compound; space group; system; theory; remark; result
tetragonal Ta4Nb5W; P4/mmm; -; ML-r²SCAN; -; bulk modulus 197 GPa
orthorhombic Sc4CuS3; Cmmm; neutral vacant copper site, Cu-rich; ML-r²SCAN+rVV10; -; formation energy 0.51 eV
PdAs2(100) with a hexagonal NbN(10-10) overlayer; -; -; ML-r²SCAN+rVV10; this method failed a lab check; work of separation 0.99 J/m²
ZrC on Ge(111); -; -; ML-r²SCAN; -; interface energy 0.50 J/m²
KSmS2(10-11) grown on cubic CdSe(111)A; -; -; ML-r²SCAN+rVV10 with HSE06 band edges; 4f levels left out; valence offset (film less substrate) -0.61 eV
amorphous SiO2/HfO2 with an oxide layer of 50% Ga and 50% Y; -; -; ML-r²SCAN; "a learned potential made the glass; this method failed a lab check; the HfO2 is largely crystalline"; threshold shift -0.173 V
orthorhombic TlCdCl3 (thallium cadmium chloride); Pnma; (001) slab, from the bulk band edges; ML-HSE06; -; ionization potential 7.01 eV
tetragonal TcCoGa(110) surface; I4mm; -; ML-r²SCAN; -; work function 4.74 eV